Estimated by a model fitted to DFT

{"compound": "TiRe (111) (Pm3̄m) grown on PrH₂ (111) (Fm3̄m)", "method": "ML-r2SCAN+rVV10", "work of separation [J/m²]": 2.8}
{"compound": "F-43m CuCl(100) on Fm-3m MgSe(100)", "method": "ML-r2SCAN+rVV10", "work of separation [J/m²]": 0.7}
{"compound": "NbAu₂ (101̄1) (P6/mmm) grown on Be (0001) (P6₃/mmc)", "method": "ML-r2SCAN+rVV10", "work of separation [J/m²]": 3.3}
{"compound": "Nb₂GaC (0001) (P6₃/mmc) grown on FeAl₆ (001) (Cmcm)", "method": "ML-r2SCAN+rVV10", "work of separation [J/m²]": 4.1}
{"compound": "Pbam Y4C5(110) on Ibam Ba2ZnSb2(010)", "method": "ML-r2SCAN+rVV10", "remark": "this method failed a lab check: work of separation", "work of separation [J/m²]": 0.9}
{"compound": "Im-3m V(110) on Fm-3m NdSe(100)", "method": "ML-r2SCAN+rVV10", "work of separation [J/m²]": 2.3}
{"compound": "TiSi₂ (001) (Fddd) grown on PbI₂ (0001) (P6₃mc)", "method": "ML-r2SCAN+rVV10", "remark": "this method failed a lab check: work of separation", "work of separation [J/m²]": 0.6}
{"compound": "PdCu₃ (110) (Pm3̄m) grown on ScPt₃ (100) (Pm3̄m)", "method": "ML-r2SCAN+rVV10", "work of separation [J/m²]": 3.4}
{"compound": "FePd (001) (P4/mmm) grown on CuBS₂ (110) (I4̄2d)", "method": "ML-r2SCAN+rVV10", "remark": "this method failed a lab check: work of separation", "work of separation [J/m²]": 2.3}
{"compound": "CaWO₄ (001) (I4₁/a) grown on LuN (100) (Fm3̄m)", "method": "ML-r2SCAN+rVV10", "work of separation [J/m²]": 0.8}
{"compound": "V₅Si₃ (110) (I4/mcm) grown on Cu₃Au (111) (Pm3̄m)", "method": "ML-r2SCAN+rVV10", "work of separation [J/m²]": 3.6}
{"compound": "YSb (100) (Fm3̄m) grown on VB (010) (Cmcm)", "method": "ML-r2SCAN+rVV10", "work of separation [J/m²]": 3.3}
{"compound": "PtGeSe (010) (Pca2₁) grown on CsPbBr₃ (100) (Pm3̄m)", "method": "ML-r2SCAN+rVV10", "work of separation [J/m²]": 0.4}
{"compound": "Pm-3m HfRu(110) on P3m1 CuScS2(11-20)", "method": "ML-r2SCAN+rVV10", "remark": "this method failed a lab check: work of separation", "work of separation [J/m²]": 2.1}
{"compound": "PtTe (0001) (R3̄m) grown on BaTiO₃ (100) (P4mm)", "method": "ML-r2SCAN+rVV10", "remark": "this method failed a lab check: work of separation", "work of separation [J/m²]": 0.5}
{"compound": "GaP (110) (F4̄3m) grown on Dy₂O₂Te (103) (I4/mmm)", "method": "ML-r2SCAN+rVV10", "work of separation [J/m²]": 0.8}
{"compound": "Fd-3m NdMg2(111) on P6/mmm FeSn(0001)", "method": "ML-r2SCAN+rVV10", "work of separation [J/m²]": 2.7}
{"compound": "Pt₂Ge (112̄1) (P6̄2m) grown on Mg₂SiO₄ (100) (Pnma)", "method": "ML-r2SCAN+rVV10", "remark": "this method failed a lab check: work of separation", "work of separation [J/m²]": 1.1}
{"compound": "Pb (110) (Fm3̄m) grown on SiO₂ (101̄0) (P3₂21)", "method": "ML-r2SCAN+rVV10", "remark": "this method failed a lab check: work of separation", "work of separation [J/m²]": 1.6}
{"compound": "P6/mmm HfB2(10-11) on P63/mmc Ti3Al(20-21)", "method": "ML-r2SCAN+rVV10", "work of separation [J/m²]": 4}
{"compound": "I4/m Ta4N5(001) on P4/mbm YB4(001)", "method": "ML-r2SCAN+rVV10", "work of separation [J/m²]": 2.8}
{"compound": "Zr(0001) on SnO2-ended BaSnO3(001) (cubic perovskite structure)", "method": "ML-r2SCAN+rVV10", "remark": "this method failed a lab check: a work of adhesion's change between two substrates", "work of separation [J/m²]": 3.8}
{"compound": "TaN (101̄0) (P6̄2m) grown on ZrO₂ (110) (Pca2₁)", "method": "ML-r2SCAN+rVV10", "remark": "this method failed a lab check: work of separation", "work of separation [J/m²]": 3.5}
{"compound": "ZnO (112̄0) with a Nb (110) overlayer", "method": "ML-r2SCAN+rVV10", "remark": "this method failed a lab check: a work of adhesion's change between two substrates", "work of separation [J/m²]": 2.5}
{"compound": "W₅Si₃ (101) with a Ce (111) overlayer", "method": "ML-r2SCAN+rVV10", "remark": "this method has passed no lab check, and failed one on pairs that react", "work of separation [J/m²]": 3.4}
{"compound": "ScS (100) (Fm3̄m) grown on CaF₂ (110) (Fm3̄m)", "method": "ML-r2SCAN+rVV10", "remark": "this method failed a lab check: work of separation", "work of separation [J/m²]": 1}
{"compound": "SrGa₄ (112) (I4/mmm) grown on Sr₃Ti₂O₇ (001) (I4/mmm)", "method": "ML-r2SCAN+rVV10", "remark": "this method failed a lab check: work of separation", "work of separation [J/m²]": 0.7}
{"compound": "CoAl (110) (Pm3̄m) grown on CaMg₂Sb₂ (0001) (P3̄m1)", "method": "ML-r2SCAN+rVV10", "remark": "this method failed a lab check: work of separation", "work of separation [J/m²]": 1.6}
{"compound": "Dy (0001) (P6₃/mmc) grown on Al₂O₃ (0001) (R3̄c)", "method": "ML-r2SCAN+rVV10", "remark": "this method failed a lab check: work of separation", "work of separation [J/m²]": 2.1}
{"compound": "ZnAl₂S₄ (110) (Fd3̄m) grown on ZrO₂ (110) (Fm3̄m)", "method": "ML-r2SCAN+rVV10", "work of separation [J/m²]": 0.9}
{"compound": "Pm-3m ScPd3(100) on Fm-3m GdSb(100)", "method": "ML-r2SCAN+rVV10", "work of separation [J/m²]": 2.7}
{"compound": "YZn (110) (Pm3̄m) grown on Pd (110) (Fm3̄m)", "method": "ML-r2SCAN+rVV10", "work of separation [J/m²]": 4.3}